All results below come from a machine-learned surrogate that estimates what the named method would give; none is a calculation or measurement. Some random noise has been added.

According to surrogate HSE06, the binding energy (positive if they attract) (between neutral defects) for Br on the Se site complexed with Zn on the W site (Br_Se–Zn_W) in 2H-tungsten diselenide (P6_3/mmc) equals 1.69 eV.
Here the binding energy Eb (isolated defects minus complex) for neutral pair from neutral constituents for the Mo–Nb complex (Mo_i–Nb_i) in sinoite (Si2N2O) is given by surrogate HSE06 as about 2.7 eV.
Surrogate HSE06 predicts the binding energy (neutral defects, energy cost of separating the pair) for a nearest-neighbor Sb_{Si}–Co_{i} pair in 4H-silicon carbide to be 0.76 eV.
For Ag on W's site next to Br on Se's site in 2H-WSe2 (P63/mmc), the binding energy (positive if they attract) (between neutral defects) expected from surrogate HSE06 is 1.4 eV.
Within surrogate HSE06, the binding energy Eb (isolated defects minus complex) for neutral defects for the As-Se pair (As_Si–Se_N) in β-silicon nitride (P63/m) comes to 2.0 eV.
Based on surrogate HSE06, the defect-defect binding energy for a defect pair in single-layer WS2 with one boron atom adsorbed on the sheet next to one nitrogen atom in place of a host S atom (remark: all defects neutral) is estimated at 2.87 eV.
When Sc on La's site next to interstitial H in hexagonal La2O3 (P-3m1) is treated with surrogate HSE06, the pair binding energy (neutral defects, positive means attraction) is 1.6 eV.
Using surrogate HSE06, we find that the association energy (positive = bound) for neutral pair from neutral constituents for a complex of P incorporated on the O sublattice and Sb incorporated on the O sublattice (P(O)–Sb(O)) in ZnGaInO4 (P2/m, ordered alloy phase) is 1.1 eV.
Checked the surrogate HSE06 pairing energy for neutral pair from neutral constituents (energy cost of separating the pair) for interstitial Co next to interstitial W in cubic Y2O3 (Ia-3) and got 2.02 eV.
Modelling the Zr_i-Au_Y associate in cubic Y2O3 with surrogate HSE06, one finds that the binding energy (positive if they attract) (between neutral defects) is 8.6 eV.
The short answer is that the surrogate HSE06 binding energy for neutral defects (energy cost of separating the pair) for Hf on Si's site next to N on C's site in 3C-SiC (F-43m) is about 1.1 eV.
The surrogate HSE06 prediction for the association energy (neutral pair from neutral constituents, > 0 is attractive) of Au_Ge–Br_O in quartz-type germanium oxide is 4.8 eV.
We report the surrogate HSE06 binding energy (positive if they attract) (between neutral defects) for La(Al)–Ag(Al) in B3 aluminum arsenide as about 0.4 eV.
In this work, the pair binding energy for neutral pair from neutral constituents (positive if bound) for Au on Al's site next to Br on As's site in zinc-blende AlAs (F-43m) at the surrogate HSE06 level is 2.9 eV.
For Au on Zr's site next to Co on Zr's site in monoclinic ZrO2 (P21/c), the binding energy (positive if they attract) (between neutral defects) at the surrogate HSE06 level of theory is about 0.6 eV.
Question: For the Te vacancy in single-layer MoTe2 after capturing a single niobium adatom, what is the pair stabilization energy (energy saved by combining two neutral defects into a neutral complex) in surrogate HSE06? Answer: about 1.4 eV.
